Crystal, Method, Estimated energy gap of the second layer [eV]
"In0.75Ga0.25As0.875P0.125–In0.4375Al0.5625As heterointerface, strained to In0.625Al0.375As (001)", ML-HSE06 + SOC, 1.4
"In0.25Al0.25Ga0.5Sb–In0.375Al0.625As0.5Sb0.5 heterointerface, strained to GaSb (001)", ML-HSE06 + SOC, 1.2
"Zn0.9375Mg0.0625S0.25Te0.75–Hg0.1875Cd0.8125S heterointerface, strained to Zn0.125Cd0.875Se (001)", ML-HSE06 + SOC, 1.6
"In0.1875Ga0.8125P–GaAs0.5625P0.4375 heterointerface, strained to AlAs0.8125P0.1875 (110)", ML-HSE06 + SOC, 1.7
"In0.375Ga0.625N–Al0.1875Ga0.8125N heterointerface, strained to GaN (0001)", ML-HSE06 + SOC, 3.6
Zn0.4375Cd0.5625Se/In0.0625Al0.1875Ga0.75As0.75Sb0.25 on InAs0.0625P0.9375(110), ML-HSE06 + SOC, 0.8
"Al0.25Ga0.75N–In0.125Al0.1875Ga0.6875N heterointerface, strained to GaN (0001)", ML-HSE06 + SOC, 3.0
GaAs/In0.25Al0.6875Ga0.0625As on InP(001), ML-HSE06 + SOC, 1.7
"CdTe–Hg0.4375Cd0.5625Te heterointerface, strained to InSb (110)", ML-HSE06 + SOC, 0.42
"In0.6875Ga0.3125As–GaAs0.875Sb0.125 heterointerface, strained to InAs (001)", ML-HSE06 + SOC, 0.27
"MgS0.625Te0.375–Si heterointerface, strained to Ge (110)", ML-HSE06 + SOC, 1.0
In0.3125Ga0.6875As/In0.25Al0.75As0.25P0.75 on Ge(110), ML-HSE06 + SOC, 2.1
"GaAs–Hg0.5625Zn0.4375S0.9375Te0.0625 heterointerface, strained to GaAs (110)", ML-HSE06 + SOC, 1.2
"Al0.75Ga0.25As0.1875P0.625Sb0.1875–MgSe heterointerface, strained to GaAs (110)", ML-HSE06 + SOC, 3.4
"Cd0.8125Mg0.1875Se0.375Te0.625–InSb heterointerface, strained to CdTe (001)", ML-HSE06 + SOC, 0.10
Al0.75Ga0.25N/Mg0.375Zn0.625O on GaN(0001), ML-HSE06 + SOC, 3.5
GaAs0.4375Sb0.5625/InAs0.1875P0.8125 on GaSb(001), ML-HSE06 + SOC, 0.8
"Zn0.75Mg0.25Se–In0.375Ga0.625As0.9375Sb0.0625 heterointerface, strained to Ge (001)", ML-HSE06 + SOC, 0.7
"Si0.4375Ge0.5625–Al0.6875Ga0.3125As heterointerface, strained to ZnSe (001)", ML-HSE06 + SOC, 1.9
"Zn0.25Cd0.75Se–In0.1875Al0.8125As0.5625Sb0.4375 heterointerface, strained to GaSb (001)", ML-HSE06 + SOC, 1.4
"InAs–In0.1875Al0.0625Ga0.75Sb heterointerface, strained to InP0.5625Sb0.4375 (001)", ML-HSE06 + SOC, 0.48
AlAs0.9375Sb0.0625/GaAs0.5625P0.4375 on AlAs0.5P0.5(001), ML-HSE06 + SOC, 1.9
"GaAs–GaAs0.9375Sb0.0625 heterointerface, strained to GaAs (001)", ML-HSE06 + SOC, 1.1
"In0.25Al0.75As–In0.25Al0.75As0.9375P0.0625 heterointerface, strained to InP (001)", ML-HSE06 + SOC, 1.7
"In0.6875Al0.3125As–In0.125Ga0.875As heterointerface, strained to GaAs (001)", ML-HSE06 + SOC, 1.1
"Zn0.4375Cd0.5625Se–Cd0.875Mg0.125S0.625Se0.375 heterointerface, strained to Zn0.375Cd0.625Se (001)", ML-HSE06 + SOC, 2.0
"In0.625Ga0.375As–In0.125Ga0.875As0.125Sb0.875 heterointerface, strained to InP (001)", ML-HSE06 + SOC, 0.50
"ZnO–Al0.125Ga0.875N heterointerface, strained to GaN (0001)", ML-HSE06 + SOC, 3.2
"In0.5Ga0.5As0.8125P0.1875–In0.4375Al0.5625As heterointerface, strained to In0.5Al0.5As (001)", ML-HSE06 + SOC, 1.5
"In0.3125Ga0.6875P–In0.375Ga0.625As heterointerface, strained to InP (110)", ML-HSE06 + SOC, 0.58
"In0.625Al0.0625Ga0.3125Sb–MgS0.125Se0.625Te0.25 heterointerface, strained to GaSb (001)", ML-HSE06 + SOC, 2.9
"Ge–Si0.9375Sn0.0625 heterointerface, strained to Si0.03Ge0.97 (001)", ML-HSE06 + SOC, 0.56